Na₇NbO₆ (R3); ML-r²SCANh; electronic permittivity: 2.8
La-terminated La₂SiO₅(010)/Cu(111) interface; ML-r²SCAN+rVV10 with HSE06 band edges; electron barrier: 2.5 eV
MgTi₂O₅ (Pbam), temperature: 300 K; ML-r²SCAN; isotopically pure lattice thermal conductivity: 4 W/(m K)
film of largely disordered Ca₃Ba on Al₂O₃, with 7 interfacial O atoms per nm²; ML-r²SCAN (remark: a learned potential made the glass; this method failed a lab check); effective work function: 3.1 eV
film of crystalline Hf₃YN₄ on HfO₂; ML-r²SCAN (remark: a learned potential made the glass; this method failed a lab check); effective work function: 3.4 eV
Pr₀.₅Ba₀.₅O₀.₇₆N₀.₃₃/GaN interface; ML-r²SCAN with hybrid band edges (remark: a learned potential made the glass; this method failed a lab check; 4f levels left out); electron barrier: 0.1 eV
BiTiTaO6 (P21/c), (111) surface; ML-r²SCAN; surface energy: 0.8 J/m2
MgRhF₅ (P2₁2₁2₁); ML-r²SCAN (remark: without LO-TO splitting); highest zone-center phonon: 630 cm-1
SnSe(010) [Cmcm]/rhombohedral InGaZnO₄(112̄0) interface; ML-r²SCAN+rVV10 with HSE06 band edges; valence offset (film less substrate): 2.6 eV
SiRh₃Ir₂ (Cmme); ML-r²SCAN; bulk modulus: 295 GPa
NiGaSb (F4̄3m); ML-r²SCAN; shear modulus: 37 GPa
film of Rh₃Ta on Al₂O₃, with 4.5 interfacial O atoms per nm²; ML-r²SCAN (remark: a learned potential made the glass); unrelaxed work of separation: 2.5 J/m²
Y₂Zn₇Al (P4̄m2); ML-r²SCAN; shear modulus: 40 GPa
amorphous Sn45Al42W13 oxide; ML-r²SCAN+rVV10 (remark: a learned potential made the glass); formation energy: -2.3 eV/atom
Cd₄Ga₂O₇ (P6₃/mmc); ML-r²SCAN; formation energy: -1.5 eV/atom
GaBP₉N₁₇ (P2₁/c), temperature: 300 K; ML-r²SCAN; isotopically pure lattice thermal conductivity: 17 W/(m K)
CaYPtCu (Amm2); ML-r²SCAN; estimated band gap: 0.0 eV
orthorhombic SiS₂(010)/rock-salt LiF(100) interface; ML-r²SCAN+rVV10 with HSE06 band edges; valence offset (film less substrate): 2.6 eV
Nb₄Pd₅Cu (P4/m); ML-GGA-PBEsol; shear modulus: 80 GPa
Ti₅Te₄ (I4/m), (001) slab; an ML model of the study of adsorption in HSE06 (starting from r²SCAN+rVV10's structures); adsorption energy of CO by HSE06: -1.5 eV
Co3Cr2Ga4Al2 (P-3m1); ML-GGA-PBEsol; bulk modulus: 158 GPa
Cu2CdGeSe2S2 (C2), Mg on Cu's site; ML-r²SCAN with HSE06 band edges (remark: further charges may be stable); transition level above valence band (+1/0): 1.2 eV
NaV₄Se₈ (Cm), (101̄) slab; ML-r²SCAN; surface energy: 0.2 J/m2
CuAlCrO₄ (P2₁/m); ML-r²SCAN; electron effective mass: 5 m_e